Machine-learning estimates, not calculations

crystal; space group; system; theory; remark; result
monoclinic HfO2; P2_1/c; interstitial H next to a substitutional As impurity at the O site; ML-HSE06; shallow levels aren't counted; trap depth Ec − Et (2+/0) 3.5 eV
wurtzite AlN; P63mc; Y on Al's site next to interstitial Li; ML-estimated HSE06; shallow levels aren't counted; trap depth Ec − Et (1+/1-) 0.36 eV
beta-Ga2O3; -; substitutional P impurity at the Ga site next to a substitutional Mg impurity at the Ga site; ML-HSE06; shallow levels aren't counted; trap depth Ec − Et (1+/1-) 0.11 eV
molybdenite (MoS2); P6_3/mmc; substitutional Mn impurity at the Mo site next to a substitutional F impurity at the S site; surrogate HSE06; shallow levels aren't counted; trap depth Ec − Et (0/1-) 0.29 eV
4H-SiC; -; interstitial O next to a substitutional F impurity at the Si site; ML-predicted HSE06; shallow levels aren't counted; trap depth Ec − Et (1+/0) 1.36 eV
zinc-blende GaP; F-43m; Cl on P's site next to Sr on Ga's site; ML-HSE06; shallow levels aren't counted; trap depth Ec − Et (1+/0) 0.43 eV
bixbyite In2O3; Ia-3; substitutional Ti impurity at the In site next to a substitutional Ag impurity at the In site; surrogate HSE06; shallow levels aren't counted; trap depth Ec − Et (1+/0) 1.79 eV
wurtzite BeO; P63mc; Ti on Be's site next to a vacancy of O; ML-estimated HSE06; shallow levels aren't counted; trap depth Ec − Et (4+/2+) 7.79 eV
α-quartz SiO2; -; substitutional Sc impurity at the Si site next to a substitutional N impurity at the O site; ML-HSE06; shallow levels aren't counted; trap depth Ec − Et (1+/0) 6.05 eV
Ge; -; interstitial F next to a substitutional N atom; ML-predicted HSE06; shallow levels aren't counted; trap depth Ec − Et (0/2-) 0 eV
InGaZnO4; P2/m; Mg on Ga's site next to N on O's site, an ordered alloy; ML-HSE06; shallow levels aren't counted; trap depth Ec − Et (3+/1-) 1.41 eV
O1 Zn1; -; substitutional Re impurity at the Zn site next to a substitutional Ag impurity at the Zn site; ML-HSE06; shallow levels aren't counted; trap depth Ec − Et (1+/0) 0.16 eV
Ca1 F2; Fm-3m; interstitial H next to a substitutional C impurity at the Ca site; surrogate HSE06; shallow levels aren't counted; trap depth Ec − Et (1-/3-) 2.15 eV
As1 Ga1; -; substitutional Li impurity at the Ga site next to a substitutional Li impurity at the Ga site; ML-estimated HSE06; shallow levels aren't counted; trap depth Ec − Et (0/1-) 1.04 eV
cubic BAs; F-43m; B monovacancy next to a substitutional La impurity at the B site; ML-predicted HSE06; shallow levels aren't counted; trap depth Ec − Et (1-/2-) 0.48 eV
α-quartz GeO2; P3_121; substitutional Ti impurity at the Ge site next to a substitutional C impurity at the O site; surrogate HSE06; shallow levels aren't counted; trap depth Ec − Et (1+/0) 2.63 eV
α-Al2O3; R-3c; substitutional N impurity at the O site next to a substitutional Ga impurity at the Al site; ML-HSE06; shallow levels aren't counted; trap depth Ec − Et (1+/0) 6.77 eV
Hf1 O4 Zr1; Pc; substitutional S impurity at the O site next to a substitutional B impurity at the Zr site, an ordered alloy; surrogate HSE06; shallow levels aren't counted; trap depth Ec − Et (3+/1+) 3.35 eV
monoclinic ZrO2; -; substitutional P impurity at the Zr site next to a substitutional Ge impurity at the Zr site; ML-predicted HSE06; shallow levels aren't counted; trap depth Ec − Et (2+/1+) 4.6 eV
zinc-blende InP; F-43m; Be on In's site next to K on In's site; ML-estimated HSE06; shallow levels aren't counted; trap depth Ec − Et (1-/2-) 0.62 eV
BN; F-43m; Ta on B's site next to Y on B's site; estimated HSE06; shallow levels aren't counted; trap depth Ec − Et (0/1-) 0.59 eV
Si; -; lattice vacancy next to a substitutional Ag atom; ML-predicted HSE06; shallow levels aren't counted; trap depth Ec − Et (0/1-) 0.73 eV